Estimates, from a fitted model

# ML-estimated forbidden gap [eV]; ML-estimated Vickers hardness [GPa]; ML-estimated Debye temperature [K]; ML-estimated static relative permittivity
MgPd(BS3)2: 1.8 3.4 300 8.4
NdAlSe$_3$ (neodymium aluminum selenide): 2.0 3.1 250 17.1
EuFeHgO$_4$ (europium iron mercury oxide): 2.5 5.6 290 16.7
Si$_{0.8}$Ge$_{0.2}$O$_2$: 7.3 10 520 5.1
Sn$_{0.24}$Pb$_{0.76}$Se (tin lead selenide): 0.06 0.53 180 276
Mg$_3$GaSb$_3$ (magnesium gallium antimonide): 0.8 2.2 240 19.2
Na$_2$Ge(PSe$_3$)$_2$: 2.0 1.1 180 11.7
SrTl$_2$Pd$_2$O$_8$ (strontium thallium palladium oxide): 1.3 6.7 320 18.4
La$_4$N$_2$O$_3$: 2.2 7.7 310 32.9
TlTaTe$_3$ (thallium tantalum telluride): 0.06 1.2 130 35.6
Pr3InCoO7: 2.3 7.5 370 20.2
Ba2HfTe2S2 [I4/mmm]: 1.0 2.2 200 23.8
NiBr$_2$O$_2$: 2.1 2.9 220 6.3
PdSe$_{1.7}$Te$_{0.3}$O$_5$: 2.2 3.5 230 7.9
AlPS: 2.2 4.9 500 15.6
TiV4Se8: 0.08 3.9 290 23.3